Q: What does an ML model of a dielectric-dependent hybrid+SOC give for β-(In$_{0.125}$Ga$_{0.875}$)$_{2}$O$_{3}$/β-AlIn$_{0.5}$Ga$_{0.5}$O$_{3}$ on a (001) β-Al$_{0.5}$In$_{0.25}$Ga$_{1.25}$O$_{3}$ substrate (remark: this method failed a lab check)?
A: The conduction band offset ΔE$_{c}$ (positive if lower in the first layer) is 0.29 eV.

Task: estimate the ML model of a dielectric-dependent hybrid+SOC result for Ba0.5Ca0.5ZrO3/La0.5Bi0.5In0.5Y0.5O3 on PbSnO3(001) (remark: this method failed a lab check).
Answer: conduction band offset ΔE$_{c}$ (positive if lower in the first layer) -0.20 eV

Q: What does an ML model of a dielectric-dependent hybrid+SOC give for β-Al$_{0.5}$In$_{0.25}$Ga$_{1.25}$O$_{3}$/β-(Al$_{0.25}$Ga$_{0.75}$)$_{2}$O$_{3}$ on a (001) β-Al$_{1.25}$In$_{0.5}$Ga$_{0.25}$O$_{3}$ substrate (remark: this method failed a lab check)?
A: The conduction band offset ΔE$_{c}$ (positive if lower in the first layer) is 0.17 eV.

Task: estimate the ML model of a dielectric-dependent hybrid+SOC result for K$_{0.5}$Ag$_{0.5}$SbO$_{3}$/KTa$_{0.75}$Nb$_{0.25}$O$_{3}$ on a (001) LSAT substrate (remark: this method failed a lab check).
Answer: conduction band offset ΔE$_{c}$ (positive if lower in the first layer) 1.71 eV

Task: estimate the ML model of a dielectric-dependent hybrid+SOC result for PbTiO3/BaSnO3 on LSAT(001) (remark: this method failed a lab check).
Answer: conduction band offset ΔE$_{c}$ (positive if lower in the first layer) -0.31 eV

Q: What does an ML model of a dielectric-dependent hybrid+SOC give for β-(Al$_{0.625}$Ga$_{0.375}$)$_{2}$O$_{3}$/β-(In$_{0.25}$Ga$_{0.75}$)$_{2}$O$_{3}$ on a (010) β-Al$_{1.25}$Ga$_{0.75}$O$_{3}$ substrate (remark: this method failed a lab check)?
A: The conduction band offset ΔE$_{c}$ (positive if lower in the first layer) is -1.98 eV.

Q: What does an ML model of a dielectric-dependent hybrid+SOC give for β-LuYO$_{3}$/β-(In$_{0.125}$Ga$_{0.875}$)$_{2}$O$_{3}$ on a ($\bar{2}$01) β-Ga$_{2}$O$_{3}$ substrate (remark: this method failed a lab check)?
A: The conduction band offset ΔE$_{c}$ (positive if lower in the first layer) is -2.30 eV.

Task: estimate the ML model of a dielectric-dependent hybrid+SOC result for β-Al0.75In0.5Ga0.75O3/β-In0.25Ga1.75O3 on β-Al0.75Ga1.25O3(−201) (remark: this method failed a lab check).
Answer: conduction band offset ΔE$_{c}$ (positive if lower in the first layer) -0.20 eV

Task: estimate the ML model of a dielectric-dependent hybrid+SOC result for BiScO3/CaZrO3 on CaZrO3(001) (remark: this method failed a lab check).
Answer: conduction band offset ΔE$_{c}$ (positive if lower in the first layer) 1.46 eV

Task: estimate the ML model of a dielectric-dependent hybrid+SOC result for β-(Al$_{0.125}$Ga$_{0.875}$)$_{2}$O$_{3}$/β-Al$_{1.25}$In$_{0.25}$Ga$_{0.5}$O$_{3}$ on a ($\bar{2}$01) β-AlIn$_{0.5}$Ga$_{0.5}$O$_{3}$ substrate (remark: this method failed a lab check).
Answer: conduction band offset ΔE$_{c}$ (positive if lower in the first layer) 0.61 eV

Q: What does an ML model of a dielectric-dependent hybrid+SOC give for Sr$_{0.5}$Pb$_{0.5}$SnO$_{3}$/KTa$_{0.25}$Nb$_{0.75}$O$_{3}$ on a (001) SrHfO$_{3}$ substrate (remark: this method failed a lab check)?
A: The conduction band offset ΔE$_{c}$ (positive if lower in the first layer) is -0.58 eV.

Q: What does an ML model of a dielectric-dependent hybrid+SOC give for KTaO$_{3}$/Ba$_{0.5}$Pb$_{0.5}$TiO$_{3}$ on a (001) LSAT substrate (remark: this method failed a lab check)?
A: The conduction band offset ΔE$_{c}$ (positive if lower in the first layer) is -0.15 eV.

Q: What does an ML model of a dielectric-dependent hybrid+SOC give for BaSn$_{0.5}$Ge$_{0.5}$O$_{3}$/LaSc$_{0.5}$In$_{0.5}$O$_{3}$ on a (001) Ba$_{0.5}$Pb$_{0.5}$SnO$_{3}$ substrate (remark: this method failed a lab check)?
A: The conduction band offset ΔE$_{c}$ (positive if lower in the first layer) is 3.95 eV.

Q: What does an ML model of a dielectric-dependent hybrid+SOC give for PbTiO$_{3}$/NaNbO$_{3}$ on a (001) Ba$_{0.5}$Sr$_{0.5}$TiO$_{3}$ substrate (remark: this method failed a lab check)?
A: The conduction band offset ΔE$_{c}$ (positive if lower in the first layer) is -0.22 eV.

Q: What does an ML model of a dielectric-dependent hybrid+SOC give for Ca$_{0.5}$Pb$_{0.5}$Zr$_{0.5}$Hf$_{0.5}$O$_{3}$/KTaO$_{3}$ on a (001) K$_{0.5}$Ag$_{0.5}$Ta$_{0.25}$Sb$_{0.75}$O$_{3}$ substrate (remark: this method failed a lab check)?
A: The conduction band offset ΔE$_{c}$ (positive if lower in the first layer) is -1.83 eV.

Q: What does an ML model of a dielectric-dependent hybrid+SOC give for AgTa0.75Sb0.25O3/BaTiO3 on KTa0.25Sb0.75O3(001) (remark: this method failed a lab check)?
A: The conduction band offset ΔE$_{c}$ (positive if lower in the first layer) is -0.32 eV.

Q: What does an ML model of a dielectric-dependent hybrid+SOC give for AgNbO$_{3}$/LaGa$_{0.5}$Sc$_{0.5}$O$_{3}$ on a (001) SrTiO$_{3}$ substrate (remark: this method failed a lab check)?
A: The conduction band offset ΔE$_{c}$ (positive if lower in the first layer) is 3.51 eV.

Q: What does an ML model of a dielectric-dependent hybrid+SOC give for PbHf$_{0.75}$Ge$_{0.25}$O$_{3}$/La$_{0.5}$Y$_{0.5}$ScO$_{3}$ on a (001) K$_{0.5}$Na$_{0.5}$TaO$_{3}$ substrate (remark: this method failed a lab check)?
A: The conduction band offset ΔE$_{c}$ (positive if lower in the first layer) is 2.55 eV.

Task: estimate the ML model of a dielectric-dependent hybrid+SOC result for β-(In$_{0.125}$Ga$_{0.875}$)$_{2}$O$_{3}$/β-(Al$_{0.75}$Ga$_{0.25}$)$_{2}$O$_{3}$ on a (001) β-Ga$_{2}$O$_{3}$ substrate (remark: this method failed a lab check).
Answer: conduction band offset ΔE$_{c}$ (positive if lower in the first layer) 1.42 eV

Q: What does an ML model of a dielectric-dependent hybrid+SOC give for BaZrO3/BaZr0.75Sn0.25O3 on LaInO3(001) (remark: this method failed a lab check)?
A: The conduction band offset ΔE$_{c}$ (positive if lower in the first layer) is 0.42 eV.

Task: estimate the ML model of a dielectric-dependent hybrid+SOC result for KTaO$_{3}$/NaTa$_{0.5}$Sb$_{0.5}$O$_{3}$ on a (001) SrTiO$_{3}$ substrate (remark: this method failed a lab check).
Answer: conduction band offset ΔE$_{c}$ (positive if lower in the first layer) 1.13 eV

Q: What does an ML model of a dielectric-dependent hybrid+SOC give for β-(Ga$_{0.75}$Sc$_{0.25}$)$_{2}$O$_{3}$/β-Al$_{0.25}$In$_{0.25}$Ga$_{1.5}$O$_{3}$ on a (001) β-Ga$_{2}$O$_{3}$ substrate (remark: this method failed a lab check)?
A: The conduction band offset ΔE$_{c}$ (positive if lower in the first layer) is -0.47 eV.

Task: estimate the ML model of a dielectric-dependent hybrid+SOC result for SrSn$_{0.5}$Ti$_{0.5}$O$_{3}$/KNbO$_{3}$ on a (001) SrTiO$_{3}$ substrate (remark: this method failed a lab check).
Answer: conduction band offset ΔE$_{c}$ (positive if lower in the first layer) -2.10 eV

Task: estimate the ML model of a dielectric-dependent hybrid+SOC result for β-AlIn$_{0.25}$Ga$_{0.75}$O$_{3}$/β-Al$_{0.25}$In$_{0.25}$Ga$_{1.5}$O$_{3}$ on a (001) β-Al$_{0.75}$Ga$_{1.25}$O$_{3}$ substrate (remark: this method failed a lab check).
Answer: conduction band offset ΔE$_{c}$ (positive if lower in the first layer) -0.55 eV

Q: What does an ML model of a dielectric-dependent hybrid+SOC give for PbZr$_{0.5}$Ti$_{0.5}$O$_{3}$/KTaO$_{3}$ on a (001) PbTiO$_{3}$ substrate (remark: this method failed a lab check)?
A: The conduction band offset ΔE$_{c}$ (positive if lower in the first layer) is -0.45 eV.

Task: estimate the ML model of a dielectric-dependent hybrid+SOC result for PbTiO3/Ba0.5Sr0.5Zr0.25Hf0.75O3 on SrTiO3(001) (remark: this method failed a lab check).
Answer: conduction band offset ΔE$_{c}$ (positive if lower in the first layer) 1.96 eV

Q: What does an ML model of a dielectric-dependent hybrid+SOC give for K$_{0.5}$Na$_{0.5}$SbO$_{3}$/KTa$_{0.5}$Nb$_{0.5}$O$_{3}$ on a (001) PbHfO$_{3}$ substrate (remark: this method failed a lab check)?
A: The conduction band offset ΔE$_{c}$ (positive if lower in the first layer) is 1.61 eV.

Q: What does an ML model of a dielectric-dependent hybrid+SOC give for Sr0.5Ca0.5SnO3/LaInO3 on BaTiO3(001) (remark: this method failed a lab check)?
A: The conduction band offset ΔE$_{c}$ (positive if lower in the first layer) is 1.21 eV.

Q: What does an ML model of a dielectric-dependent hybrid+SOC give for β-Al0.75Ga1.25O3/β-Al1.5In0.25Ga0.25O3 on β-AlIn0.5Ga0.5O3(001) (remark: this method failed a lab check)?
A: The conduction band offset ΔE$_{c}$ (positive if lower in the first layer) is 0.26 eV.

Task: estimate the ML model of a dielectric-dependent hybrid+SOC result for BaHf$_{0.75}$Ti$_{0.25}$O$_{3}$/CaTiO$_{3}$ on a (001) LaGaO$_{3}$ substrate (remark: this method failed a lab check).
Answer: conduction band offset ΔE$_{c}$ (positive if lower in the first layer) -0.47 eV

Task: estimate the ML model of a dielectric-dependent hybrid+SOC result for SrSn0.75Ti0.25O3/BaSn0.25Ti0.75O3 on BaSn0.25Ti0.75O3(001) (remark: this method failed a lab check).
Answer: conduction band offset ΔE$_{c}$ (positive if lower in the first layer) -1.26 eV

Q: What does an ML model of a dielectric-dependent hybrid+SOC give for BaSnO$_{3}$/LaAlO$_{3}$ on a (001) SrTiO$_{3}$ substrate (remark: this method failed a lab check)?
A: The conduction band offset ΔE$_{c}$ (positive if lower in the first layer) is 2.37 eV.